Approximate values: calculated results with some random noise added.

If approximate r²SCAN+rVV10 with HSE06 band edges is used for ZrSSe on GaTe, the resulting CBM of ZrSSe relative to GaTe is -1.55 eV.
The approximate r²SCAN+rVV10 with HSE06 band edges CBM of MoSeS relative to WSeTe for MoSeS on WSeTe is -1.2 eV.
The approximate r²SCAN+rVV10 with HSE06 band edges number for the CBM of LaOCl relative to YOI of 1L-lanthanum oxychloride/1L-yttrium oxyiodide is 0.50 eV.
For 1L-calcium hydroxide/1L-PbFI, we find the approximate r²SCAN+rVV10 with HSE06 band edges CBM of Ca(OH)₂ relative to PbFI to be 3.4 eV.
For 1L-magnesium bromide/1L-hafnium disulfide, we find the approximate r²SCAN+rVV10 with HSE06 band edges CBM of MgBr₂ relative to HfS₂ to be about 2.32 eV.
Density functional theory with approximate r²SCAN+rVV10 with HSE06 band edges puts the CBM of PtTeSe relative to Mo₀.₇₅W₀.₂₅Te₂ for 1L-PtTeSe/1L-MoₓW₁₋ₓTe₂ (x = 0.75) at about -0.62 eV.
In the case of 1L-WSeTe/1L-molybdenum ditelluride, the CBM of WSeTe relative to MoTe₂ from approximate r²SCAN+rVV10 with HSE06 band edges is 0.92 eV.
According to approximate r²SCAN+rVV10 with HSE06 band edges, the CBM of GaSe relative to GeSe for 1L-gallium selenide/1L-germanium selenide equals about -0.4 eV.
Approximate r²SCAN+rVV10 with HSE06 band edges | 1L-WSTe/1L-tungsten diselenide | CBM of WSTe relative to WSe₂ | 0.5 eV
The approximate r²SCAN+rVV10 with HSE06 band edges CBM of CaFI relative to MoS₂ for 1L-CaFI/1L-molybdenum disulfide is 2.65 eV.
In approximate r²SCAN+rVV10 with HSE06 band edges, the CBM of PtSSe relative to WS₂ associated with 1L-PtSSe/1L-tungsten disulfide is about -0.19 eV.
The approximate r²SCAN+rVV10 with HSE06 band edges number for the CBM of Mo₀.₇₅W₀.₂₅S₂ relative to WTeS of 1L-MoₓW₁₋ₓS₂ (x = 0.75)/1L-WTeS is about 0.1 eV.
Within approximate r²SCAN+rVV10 with HSE06 band edges, the CBM of GaSe relative to Mo₀.₂₅W₀.₇₅S₂ for 1L-gallium selenide/1L-MoₓW₁₋ₓS₂ (x = 0.25) comes to 0.7 eV.
